GdAl3In3P11 in P1, interstitial P | ML-r²SCAN with HSE06 band edges (remark: further charges may be stable) | transition level ε(-/0) measured from the VBM: 0.99 eV
NbCu2 in Fd-3m, (210) surface | ML-r²SCAN+rVV10 | workfunction: 4.36 eV
TmLuO2(O2) in P21/m, N on O's site | ML-hybrid DFT (HSE06) (remark: further charges may be stable; 4f levels left out) | transition level ε(-/0) measured from the VBM: 2.64 eV
CuInSnS4 in Imma, (112) surface | an ML model of the study of adsorption in HSE06 (starting from r²SCAN's structures) | hybrid-DFT (HSE06) adsorption energy for *H: -1.14 eV
Pd6Ge5 in P21/m | ML-DFT (r2SCAN) | bulk modulus B: 138 GPa
ZrCrGe2 in Pbam, Cr and Ge on each other's sites, charge: 0 | ML-DFT (r2SCAN) | swap energy ΔE_swap for two nearby atoms: 2.05 eV
In(101) on Ca-ended CaTiO3(010) (orthorhombic perovskite structure) | ML-r²SCAN+rVV10 (remark: this method failed a lab check) | work of separation: 0.67 J/m2
TiWAl4 in P-3m1, Ti and W on each other's sites, charge: 0 | ML-DFT (r2SCAN) | swap energy ΔE_swap for two nearby atoms: -0.09 eV
BiCr3(BO3)4 in R32 | ML-HSE06, on the structure from r²SCAN+U | high-frequency dielectric constant ε_∞: 4.09
KDyTe2 in R-3m, (0001) surface, from the bulk band edges | ML-r²SCAN+rVV10 (remark: 4f levels left out) | E_vac − E_VBM: 1.94 eV
SrSn0.25Ti0.75O3/AgTaO3 heterostructure on a (001) Ba0.5Ca0.5HfO3 substrate | an ML model of a dielectric-dependent hybrid + spin-orbit coupling (remark: this method failed a lab check) | valence band offset of SrSn0.25Ti0.75O3 with respect to AgTaO3: -0.35 eV
1L HfSe2 contacted by NbN (100) | ML-r²SCAN+rVV10 | unrelaxed work of separation W_sep: 1.27 J/m2
Sc5Mg2NbP8 in R3m | ML-DFT (r2SCAN) | estimated band-gap energy: 0.00 eV
HfNb2C3 in Pmmn | ML-DFT (r2SCAN) | bulk modulus B: 293 GPa
Cr3N in C2221, (001) surface | ML-DFT (r2SCAN) | E_surf: 2.12 J/m2
InNbBr3 in R-3 | ML-r²SCAN+rVV10 | modulus of rigidity (G): 8.2 GPa
Be2SeS in P3m1, antisite S on the Be sublattice | ML-r²SCAN+rVV10 with HSE06 band edges (remark: further charges may be stable) | transition level ε(0/+) measured from the VBM: 0.77 eV
La3Co/amorphous ZrO2 stack | ML-DFT (r2SCAN) (remark: a learned potential made the glass; this method failed a lab check) | effective work function: 3.57 eV
amorphous Zr-W-Mg (35 at.% W and 6 at.% Mg, balance Zr) | ML-DFT (r2SCAN) (remark: a learned potential made the glass; the modulus is about 15% above a fully relaxed glass's) | E-modulus: 87 GPa
Cs2Sn4As3N3O24 in P21 | ML-DFT (r2SCAN) | modulus of rigidity (G): 26.3 GPa
Ba2TiO4 in P21/c, Al on O's site | ML-hybrid DFT (HSE06) (remark: further charges may be stable) | transition level ε(-/0) measured from the VBM: 4.15 eV
UAsS in P4/nmm | ML-DFT (r2SCAN) | estimated band-gap energy: 0.00 eV
Na3Tl3In2F12 in Ia-3d | ML-DFT (r2SCAN) | modulus of rigidity (G): 13.8 GPa
IrSi64 in R-3m | ML-DFT (r2SCAN) | estimated band-gap energy: 0.00 eV
I41/amd TiO2 (112)/P-3m1 La2O3 (01-11) junction | ML-r²SCAN+rVV10 with HSE06 band edges | valence band offset of TiO2 with respect to La2O3: -0.85 eV
I41/amd Sn (101)/P4mm BaTiO3 (210) stack | ML-r²SCAN+rVV10 with HSE06 band edges (remark: this method failed a lab check) | electron barrier height: 0.17 eV
Si–Mg–Ti–O–N glass (20.7 at.% Si, 19.5 at.% Mg, 3 at.% Ti, 36.3 at.% O and 20.4 at.% N) | ML-DFT (r2SCAN) (remark: a learned potential made the glass) | formation energy per atom: -2.24 eV/atom
NaLiV2Ga4N8 in P-1, (-112) surface | ML-DFT (r2SCAN) | E_vac − E_VBM: 4.77 eV
FeTaO4 in I41/a, (001) surface | ML-DFT (r2SCAN) | E_vac − E_VBM: 7.23 eV
monolayer WSi2N4 on Mo(110) | ML-r²SCAN+rVV10 with HSE06 band edges (remark: this method failed a lab check) | electron barrier height: 0.34 eV
Pnma Sb2S3 (100)/Fm-3m Li2Se (110) junction | ML-r²SCAN+rVV10 with HSE06 band edges | valence band offset of Sb2S3 with respect to Li2Se: -0.08 eV
C17H23I2N3O2Mn in P1 | ML-r²SCAN+rVV10 | modulus of rigidity (G): 4.91 GPa